Estimates for ideal, clean interfaces

Compound  Method  Work of separation [J m⁻²]
tetragonal InGaSb$_2$(001) [zincblende (100)]/hexagonal BeO(11$\bar{2}$0) stack  surrogate r2SCAN+rVV10  0.49